These calculated values have been blurred a little, so none is exact.

The value we adopt for the approximate HSE06 with spin–orbit coupling segregation energy ΔE<sub>seg</sub> vs. bulk of sample 1 of the junction between amorphous Ti<sub>0.50</sub>Si<sub>0.50</sub> and the underlying Si with one B atom in an interstice of the film (site 3, coordination shell of 1 Ti and 3 Si) is about -1.0 eV.
As for substitutional Al on Si site 4 of plane 4, with 4 Si nearest neighbors, in sample 9 of an amorphous Ti<sub>0.50</sub>Si<sub>0.50</sub> contact to Si, the segregation energy ΔE<sub>seg</sub> vs. bulk with approximate r2SCAN (Ansatz, on VASP's structure) comes out at -0.87 eV.
We consider substitutional Al on Si site 1 of plane 4, with 4 Si nearest neighbors, in sample 11 of an amorphous Ti<sub>0.50</sub>Si<sub>0.50</sub> contact to Si, for which the approximate r2SCAN (VASP, relaxed, force limit: 0.01) segregation energy ΔE<sub>seg</sub> vs. bulk is -0.94 eV.
This section concerns Se for Si in the film (site 8, with 8 Ti and 1 Si as neighbours) at a contact of amorphous Ti0.50Si0.50 on Si, sample 7, whose segregation energy ΔE<sub>seg</sub> vs. bulk in approximate r2SCAN (VASP, relaxed) is -1.80 eV.
What does approximate HSE06 with spin–orbit coupling give for the segregation energy ΔE<sub>seg</sub> vs. bulk of sulfur substituted for silicon at site 1 (next to 2 Ge and 2 Si) in atomic plane 1 of wide sample 1 of an amorphous Ti<sub>0.50</sub>(Si,Ge)0.50 contact on Si<sub>0.5</sub>Ge<sub>0.5</sub>? -2.3 eV.
Note that the approximate HSE06 with spin–orbit coupling segregation energy ΔE<sub>seg</sub> vs. bulk for interstitial Al in the amorphous film of an a-Ti<sub>0.50</sub>Si<sub>0.50</sub>/Si contact (site 1, 2 Ti and 6 Si neighbors, wide sample 3) is -0.60 eV.
